Machine-learning estimates, not calculations

According to ML-r2SCAN+rVV10, Pm-3m BaMoO3(110) on Pm-3m KMgF3(100) (remark: this method failed a lab check: work of separation) has a work of separation of 1 J/m2.
At the ML-r2SCAN+rVV10 level, Cd(101̄0) deposited on LiO(0001) (remark: this method failed a lab check: work of separation) shows a work of separation of 0.8 J/m2.
At the ML-r2SCAN+rVV10 level, ScPt₃(100) deposited on FeS₂(100) (remark: this method failed a lab check: work of separation) shows a work of separation of 2.4 J/m2.
According to ML-r2SCAN+rVV10, TiSi₂(001) (Fddd) deposited on Co₂MnSi(110) has a work of separation of 3.9 J/m2.
According to ML-r2SCAN+rVV10, R32 Ni3Se2(10-11) on P63/mmc MnBi(10-10) has a work of separation of 0.9 J/m2.
According to ML-r2SCAN+rVV10, P63/mmc Be(10-11) on P63/mmc Pt2B(10-10) has a work of separation of 3.8 J/m2.
At the ML-r2SCAN+rVV10 level, MgCu₂(100) deposited on Hf(101̄0) shows a work of separation of 3.5 J/m2.
According to ML-r2SCAN+rVV10, Pb(001) on MoSi-ended Mo3Si(001) (A15 structure) (remark: this method has passed no lab check, and failed one on pairs that react) has a work of separation of 1.7 J/m2.
According to ML-r2SCAN+rVV10, Fm-3m InTe(111) on I4/m Hf5Te4(110) has a work of separation of 0.8 J/m2.
At the ML-r2SCAN+rVV10 level, V(100) deposited on Cu₂HgSiS₄(010) (remark: this method failed a lab check: work of separation) shows a work of separation of 3.4 J/m2.
According to ML-r2SCAN+rVV10, P63/mmc Cd(0001) on P4/nmm LiOH(001) (remark: this method failed a lab check: work of separation) has a work of separation of 0.2 J/m2.
At the ML-r2SCAN+rVV10 level, VRh₃(100) deposited on Hf₅Ge₃(101̄0) shows a work of separation of 5 J/m2.